Surrogate-model predictions

ML-r2SCAN+rVV10 gives the TaN(10-11) [P-62m]/orthorhombic GdScO3(100) interface (remark: this method failed a lab check: work of separation) a work per unit area to separate the interface into two free surfaces of 2.45 J/m2.
ML-r2SCAN+rVV10 gives the tetragonal YSi2(101)/tetragonal AuI(001) interface (remark: this method failed a lab check: work of separation) a work per unit area to separate the interface into two free surfaces of 0.89 J/m2.
ML-r2SCAN+rVV10 gives Cmc21 Si2N2O(010) on Pnma PbCl2(001) a work per unit area to separate the interface into two free surfaces of 0.57 J/m2.
ML-r2SCAN+rVV10 predicts that the orthorhombic Ir2Si(001)/hexagonal WC(10-11) interface has a work per unit area to separate the interface into two free surfaces of 4.67 J/m2.
ML-r2SCAN+rVV10 gives the cubic ZrRu(110)/monoclinic TaSe3(001) interface a work per unit area to separate the interface into two free surfaces of 2.33 J/m2.
ML-r2SCAN+rVV10 predicts that the orthorhombic SrGd2O4(001)/orthorhombic YF3(010) interface has a work per unit area to separate the interface into two free surfaces of 1.23 J/m2.
ML-r2SCAN+rVV10 predicts that the rhombohedral ZnTiO3(10-14)/monoclinic NdCuS2(001) interface has a work per unit area to separate the interface into two free surfaces of 0.86 J/m2.
ML-r2SCAN+rVV10 gives P63/mmc Re(10-10) on P212121 BeO2H2(001) (remark: this method failed a lab check: work of separation) a work per unit area to separate the interface into two free surfaces of 0.77 J/m2.